Learned estimates of DFT results for real and hypothetical materials (not simulated directly):

With ML-r2SCAN meta-GGA, we obtain for monoclinic MoSr3O6 [C2/m] a stiffness coefficient c11 of 198 GPa.
With ML-r2SCAN meta-GGA, we obtain for cubic Ga12CuY4 [Im-3m] a stiffness coefficient c11 of 139 GPa.
With ML-r2SCAN+rVV10, we obtain for Sr4PbS5 [I4] a stiffness coefficient c11 of 105 GPa.
With ML-r2SCAN meta-GGA, we obtain for orthorhombic Na3BO3 [Pnma] a stiffness coefficient c11 of 106 GPa.
Calculations on orthorhombic Sc2In2Sr3 [Immm] with ML-r2SCAN meta-GGA yield a stiffness coefficient c11 of 56 GPa.
With ML-r2SCAN meta-GGA, we obtain for cubic NiAlGd4 [F-43m] a stiffness coefficient c11 of 89 GPa.
Calculations on tetragonal Ca3LaAg2As8Pd6 [I4/mmm] with ML-r2SCAN meta-GGA yield a stiffness coefficient c11 of 136 GPa.
Calculations on TiCuGa2 [P4/mmm] with ML-r2SCAN meta-GGA yield a stiffness coefficient c11 of 217 GPa.